Within ML-DFT (r2SCAN), Co1 Ir2 Y8 (C2/m) is found to have a free-carrier plasma frequency of 1.93 eV.
Within ML-DFT (r2SCAN), the (131) surface of Ta2VTe6 (C2/m) is found to have a work function of 4.90 eV.